Estimates, from a fitted model

ML-estimated energy gap [electronvolts]
CaMn₁.₈S₀.₂As₂, 0.95
Gd1.9La0.1WO6, 4.09
Al₀.₁Au₁.₉O₃, 1.79
CsHg₄In₅S₁₂, 2.09
Cu₂Si₃O₈, 3.45
In₂GaBP₄, 1.81
Mn₂Se₇S₂O₇, 2.80
MnZn(GeO₂)₂, 2.51
Sc(CuS)3, 1.14
Pr₂Er₃TlS₈, 2.10
Li₁.₇Na₀.₃MoO₄, 4.42
BaSe₀.₁₅S₀.₈₅Mo₂O₉, 2.75
PrSbW₂Se₉, 1.07
KGe₂P₃, 1.47
Ba₀.₀₂Eu₀.₉₈Te, 2.14
Cs₂NiW₂S₈, 1.34
CdAg₂SnSe₄, 1.05
Al(ClO₃)₃, 7.41
La2ClC0.9Si0.1N3, 3.34
Ba₄Ga₆.₈Al₁.₂Ge₁₅, 0.43
Bi₂I₃.₇₅S₀.₂₅O₁₃, 3.47
RbSmGeS₄, 3.14
Nd₃DySe₆, 1.47
SrMnSeF, 2.11
Cr3MoBO9, 2.06
ZnSeO₂.₉₄S₀.₀₆, 4.83
CuCd0.05Hg0.95SCl (Pbam), 1.98
La₃OAsSe₂ (C2/m, No. 12), 1.39
Tl₁.₆Rb₀.₄Se, 0.91
Ba3Sn0.34Bi2.66Se8, 0.84
Zn₀.₅Mg₀.₅SiP₂, 2.17